compound, theory, remark, Young's modulus [GPa]
amorphous As82Si18 oxide, ML-r²SCAN+rVV10, a learned potential made the glass, 46
amorphous 63.7HfO2·26.4SiO2·9.9Lu2O3, ML-r²SCAN+rVV10, a learned potential made the glass, 119
amorphous 46La2O3·40.9SiO2·13.1HfO2, ML-r²SCAN+rVV10, a learned potential made the glass, 82
amorphous 37.6TiO2·33.1SiO2·10.5Ta2O5·18.8ZrO2, ML-r²SCAN+rVV10, a learned potential made the glass, 91
amorphous Hf40Nb32Fe21Si7 oxide, ML-r²SCAN+rVV10, a learned potential made the glass, 101
amorphous Ta89Ti7Nb4 oxide, ML-r²SCAN+rVV10, a learned potential made the glass, 92
a-B0.43Si0.35Y0.22O0.515N0.773, ML-r²SCAN+rVV10, a learned potential made the glass, 121
amorphous Ta62Si26Zn12 oxide, ML-r²SCAN+rVV10, a learned potential made the glass, 83
"a-C53H47 (at.%, 2.461 g/cc)", ML-r²SCAN+rVV10, a learned potential made the glass, 401
amorphous 29Al2O3·41.3HfO2·29.7TiO2, ML-r²SCAN+rVV10, a learned potential made the glass, 147
Co83Y9P8 amorphous alloy, ML-r²SCAN, a learned potential made the glass; the modulus is about 15% above a fully relaxed glass's, 130
amorphous W58Mn24La12Te6 oxide, ML-r²SCAN+rVV10, a learned potential made the glass, 44